These calculated values have been blurred a little, so none is exact

| Crystal | Symmetry | System | Method | Remark | Result |
|---|---|---|---|---|---|
| monoclinic ZrO$_2$ | P2$_1$/c, no. 14 | Nb–La defect pair (Nb$_{\mathrm{Zr}}$–La$_{\mathrm{Zr}}$) | approximate HSE06 hybrid DFT | the host may rearrange around La_Zr–Nb_Zr(+2); the host may rearrange around La_Zr(+1) | binding energy (positive if they attract) (La_Zr(+1) + Nb_Zr(+1) → La_Zr–Nb_Zr(+2)) 0.29 eV |
| α-Al$_2$O$_3$ | R$\bar{3}$c, no. 167 | vacancy–C defect pair (V$_{\mathrm{Al}}$–C$_{\mathrm{Al}}$) | approximate HSE06 hybrid DFT | C_Al–v_Al(-5) may not be converged; the host may rearrange around C_Al(-2); v_Al can rearrange into a lower defect | binding energy (positive if they attract) (C_Al(-2) + v_Al(-3) → C_Al–v_Al(-5)) -1.18 eV |
| 4H-SiC | P63mc | S on C's site next to Ti on Si's site | approximate HSE06 hybrid DFT | - | binding energy (positive if they attract) (S_C(+1) + Ti_Si(0) → S_C–Ti_Si(+1)) 1.76 eV |
| monoclinic HfO$_2$ | P2$_1$/c, no. 14 | N–La defect pair (N$_{\mathrm{O}}$–La$_{\mathrm{Hf}}$) | approximate HSE06 hybrid DFT | La_Hf–N_O(+4) may not be converged; the host may rearrange around La_Hf–N_O(+4) | binding energy (positive if they attract) (La_Hf(0) + N_O(+4) → La_Hf–N_O(+4)) 1.15 eV |
| diamond-cubic Ge | Fd$\bar{3}$m, no. 227 | C–C defect pair (C$_{\mathrm{Ge}}$–C$_{\mathrm{Ge}}$) | approximate HSE06 hybrid DFT | - | binding energy (positive if they attract) (C_Ge(0) + C_Ge(0) + e⁻ → C_Ge–C_Ge(-1)) -0.82 eV |
| α-quartz SiO$_2$ | - | Mg–Ga defect pair (Mg$_{\mathrm{Si}}$–Ga$_{\mathrm{Si}}$) | approximate HSE06 hybrid DFT | the host may rearrange around Mg_Si(0) | binding energy (positive if they attract) (between neutral defects) 2.58 eV |
| wurtzite GaN | - | Mn–Li defect pair (Mn$_{\mathrm{Ga}}$–Li$_{\mathrm{Ga}}$) | approximate HSE06 hybrid DFT | - | binding energy (positive if they attract) (between neutral defects) 2.42 eV |
| diamond cubic Si | Fd$\bar{3}$m, no. 227 | Ni–Ge defect pair (Ni$_{\mathrm{i}}$–Ge$_{\mathrm{Si}}$) | approximate HSE06 hybrid DFT | Ge_Si–Ni_i(0) is lower with its parts further apart | binding energy (positive if they attract) (Ge_Si(0) + Ni_i(0) → Ge_Si–Ni_i(0)) -0.42 eV |
| zinc-blende GaP | F$\bar{4}$3m, no. 216 | O–Mg defect pair (O$_{\mathrm{P}}$–Mg$_{\mathrm{Ga}}$) | approximate HSE06 hybrid DFT | - | binding energy (positive if they attract) (Mg_Ga(-1) + O_P(0) → Mg_Ga–O_P(-1)) 0.71 eV |
| wurtzite BeO | - | vacancy–Li defect pair (V$_{\mathrm{Be}}$–Li$_{\mathrm{Be}}$) | approximate HSE06 hybrid DFT | Li_Be–v_Be(+2) can rearrange into a lower defect; the host may rearrange around Li_Be–v_Be(+2); Li_Be–v_Be can rearrange into a lower defect | binding energy (positive if they attract) (Li_Be(+1) + v_Be(+1) → Li_Be–v_Be(+2)) 0.47 eV |
| monoclinic Ga$_2$O$_3$ | - | Zn–Li defect pair (Zn$_{\mathrm{Ga}}$–Li$_{\mathrm{Ga}}$) | approximate HSE06 hybrid DFT | - | binding energy (positive if they attract) (between neutral defects) 1.56 eV |
| zinc-blende CdTe | - | Na–Ag defect pair (Na$_{\mathrm{Cd}}$–Ag$_{\mathrm{Cd}}$) | approximate HSE06 hybrid DFT | - | binding energy (positive if they attract) (between neutral defects) 0.54 eV |